# A fitted model's guesses for materials that may not exist

At the ML-r2SCAN+rVV10 level, the single-layer PdS$_{2}$/Co(10$\bar{1}$0) interface shows a work of adhesion W$_{adh}$ for rigid separation of 2.86 J/m2.